Within ML-r²SCAN+rVV10, monolayer Bi2Se3 on Ag(110) is found to have a unrelaxed work of separation of 0.84 J/m². Within ML-HSE06 hybrid DFT, Hf7Ge7H15N3O3 (C2/m, No. 12) is found to have a predicted band gap of 0.04 eV. Within ML-r2SCAN meta-GGA, HfCuAl2 (Pnma, No. 62) is found to have a shear modulus of 82 GPa. SrNi2As2 (I4/mmm, No. 139) was studied in ML-r2SCAN meta-GGA, where its plasma frequency equals 4.66 eV. Within ML-r2SCAN meta-GGA, Na2AuH6 (P41212, No. 92) (remark: without LO-TO splitting) is found to have a top optical phonon of 2169 cm⁻¹. ordered ZnSe0.25S0.75 (R3m, No. 160) was studied in ML-r2SCAN meta-GGA (remark: without LO-TO splitting), where its top optical phonon equals 333 cm⁻¹. BaP2Zn2S6 (P-1, No. 2) was studied in ML-HSE06 hybrid DFT, where its predicted band gap equals 3.44 eV. Cd0.0625Mg0.9375S/In0.125Ga0.875As0.875P0.125 on Si(001) was studied in ML-HSE06+SOC (remark: this method failed a lab check), where its hole barrier from the first layer into the second equals -2.37 eV. a La0.8B0.2O1.5/4H-SiC stack was studied in ML-r²SCAN with hybrid band edges (remark: a learned potential made the glass; this method failed a lab check), where its electron barrier equals 0.53 eV. Within ML-r²SCAN+U, Zr and Sn on each other's sites in Zr15SnO32 (P1) (charge: 0) is found to have an energy to exchange two nearby atoms of -0.15 eV. Within ML-r²SCAN+rVV10 with HSE06 band edges, 4H silicon carbide (10-10) covered by antimony telluride (0001) is found to have a valence offset (film less substrate) of 1.47 eV. The F_{i} defect in Ge (Fd-3m, No. 227) was studied in an ML model of the study of a defect (r²SCAN, against HSE06's band edges) (remark: further charges may be stable), where its defect's formation energy in mid-gap, under the growth that favours it equals 1.40 eV. Within ML-r2SCAN meta-GGA, Cs3BiTe3 (P213, No. 198) is found to have an electronic permittivity by r2SCAN of 4.68. LaTa2Co9 (R-3m) was studied in ML-r2SCAN meta-GGA, where its energy of formation equals 0.02 eV per atom. Cu2CdSnS4 (I-42m, No. 121) was studied in ML-r2SCAN meta-GGA, where its mean lattice thermal conductivity with one isotope of each element at 300 K by the Boltzmann equation in r2SCAN equals 6.3 W/(m K). Within ML-r²SCAN+U, CaCoO3 (P21/m) is found to have a mean electron mass of 5.4 electron masses. MgAc2GeO6 (C2/c) was studied in ML-r2SCAN meta-GGA, where its hole mass equals 1.98 m_e. Within ML-r2SCAN meta-GGA, a (100) slab of In10Pd6Pt (Pm-3n, No. 223) is found to have a work function of 4.23 eV. Ce(ZrN2)F (Cmcm, No. 63) was studied in ML-HSE06 hybrid DFT, where its predicted band gap equals 0.71 eV. Within ML-HSE06+SOC, In0.625Ga0.375P0.875Sb0.125/ZnS1−xTex (x = 0.625) (substrate: CdS(001)) (remark: this method failed a lab check) is found to have an electron barrier from the first layer into the second of 0.56 eV. Within ML-r²SCAN+rVV10, Te0.66Ge0.23Ag0.11 glass (remark: a learned potential made the glass) is found to have a density of 5.95 g/cm³. C15H12N6O3Zn (P-1, No. 2) was studied in ML-r²SCAN+rVV10, where its hole mass equals 10.0 m_e. Within ML-r2SCAN meta-GGA, Mg3Rh2Au (P4/mmm, No. 123) is found to have a predicted band gap of 0.00 eV. Within ML-r2SCAN meta-GGA, Ba0.82Sc0.18Ox glass (remark: a learned potential made the glass) is found to have a static dielectric constant of 17.5.